Estimates from a network trained on simulations for possibly hypothetical materials (not calculations):

We ran ML-r2SCAN+rVV10 with HSE06 band edges on Rb on Ga's site in RbGaP2 (P21) (in the growth that favours it most) (remark: further charges may be stable) and found that its ΔH_f (E_F = E_VBM + E_g/2) is 2.63 eV.

When a P_i center in Ga4TiO8 (C2/m) is calculated with an ML model of the study of a defect (r2SCAN, against HSE06's band edges, with one trapped carrier's self-interaction removed) (remark: further charges may be stable), the defect formation energy at mid-gap under the most favorable growth conditions is -1.60 eV.

When a Te_As center in Hf2RhIrAs2 (Pm) (optimal growth conditions for forming the defect) is calculated with ML-r2SCAN with HSE06 band edges (remark: further charges may be stable), the ΔH_f (E_F = E_VBM + E_g/2) is 0.25 eV.

We ran an ML model of the study of a defect (r2SCAN+rVV10, against HSE06's band edges) on a P_S center in K4BaY6S12 (C2/m) (remark: further charges may be stable) and found that its defect formation energy at mid-gap under the most favorable growth conditions is 1.42 eV.

When a Nd_Y center in Y2OS2 (P21/c) (optimal growth conditions for forming the defect) is calculated with ML-r2SCAN with HSE06 band edges (remark: further charges may be stable), the ΔH_f (E_F = E_VBM + E_g/2) is 0.20 eV.

We ran ML-r2SCAN+rVV10 with HSE06 band edges on a P_Te center in Cu2ZnSiTe4 (I-42m) (optimal growth conditions for forming the defect) (remark: further charges may be stable) and found that its ΔH_f (E_F = E_VBM + E_g/2) is 0.75 eV.

We ran ML-r2SCAN with HSE06 band edges on a N_O center in ordered Hf0.75Zr0.25O2 (P1) (optimal growth conditions for forming the defect) (remark: further charges may be stable) and found that its ΔH_f (E_F = E_VBM + E_g/2) is 1.15 eV.

When a Mg_Be center in beryllium nitride (P213) (optimal growth conditions for forming the defect) is calculated with ML-r2SCAN with HSE06 band edges (remark: further charges may be stable), the ΔH_f (E_F = E_VBM + E_g/2) is 1.16 eV.

When interstitial Ag in AlTaO4 (C2/m) is calculated with an ML model of the study of a defect (r2SCAN, against HSE06's band edges) (remark: further charges may be stable), the defect formation energy at mid-gap under the most favorable growth conditions is 2.20 eV.

When a Ga_Sn center in ordered BeSn0.5Ge0.5As2 (I-4) is calculated with an ML model of the study of a defect (r2SCAN, against HSE06's band edges) (remark: further charges may be stable), the defect formation energy at mid-gap under the most favorable growth conditions is -0.24 eV.

When a Ni_i center in tungsten diselenide (P63/mmc) is calculated with an ML model of the study of a defect (r2SCAN+rVV10, against HSE06's band edges) (remark: further charges may be stable), the defect formation energy at mid-gap under the most favorable growth conditions is 1.38 eV.

When interstitial P in Ag2ZnGeS4 (I-4) (in the growth that favours it most) is calculated with ML-r2SCAN with HSE06 band edges (remark: further charges may be stable), the ΔH_f (E_F = E_VBM + E_g/2) is 2.57 eV.

We ran ML-r2SCAN with HSE06 band edges on a N_O center in Bi3Al5O12 (Ia-3d) (optimal growth conditions for forming the defect) (remark: further charges may be stable) and found that its ΔH_f (E_F = E_VBM + E_g/2) is 2.59 eV.

When a C_N center in ordered Ga0.75Al0.25N (Pm) (optimal growth conditions for forming the defect) is calculated with ML-r2SCAN with HSE06 band edges (remark: further charges may be stable), the ΔH_f (E_F = E_VBM + E_g/2) is 2.06 eV.

When Ca on F's site in CaSnF6 (Fm-3m) (in the growth that favours it most) is calculated with ML-r2SCAN with HSE06 band edges (remark: further charges may be stable), the ΔH_f (E_F = E_VBM + E_g/2) is 1.57 eV.

We ran an ML model of the study of a defect (r2SCAN+rVV10, against HSE06's band edges, with one trapped carrier's self-interaction removed) on a vanadium-for-palladium substitution in palladium dioxide (P-3m1) (remark: further charges may be stable) and found that its defect formation energy at mid-gap under the most favorable growth conditions is 1.00 eV.